# Machine-learning estimates for known or invented materials (not first-principles results)

Formula	Symmetry	Functional	Rigidity modulus [GPa]
YZr3N5	P-31m	ML-r2SCAN	101
Mo2N6TiY3	No. 215	ML-r2SCAN	105
Ga2GeLi2O8Ti	No. 17	ML-r2SCAN	78
ordered Hf0.875Zr0.125Se2	No. 15	ML-r2SCAN+D4	21.8
CoCs4O6Ti	No. 12	ML-r2SCAN+U	12.7
Au2NOSc6	No. 225	ML-PBEsol	78
Li7Nb12Ti24	P-3	ML-r2SCAN	35.0
AlMgSbTe	No. 29	ML-r2SCAN	19.6